According to ML-DFT-r2SCAN, UPd5Al2 [I4/mmm] has a bulk modulus of 151 GPa.
At the ML-r2SCAN+rVV10 level, melt-quenched amorphous SiAlHfO$_{x}$ (Si:Al:Hf = 45:33:22) (remark: a learned potential made the glass) shows a formation energy of -3.18 eV/atom.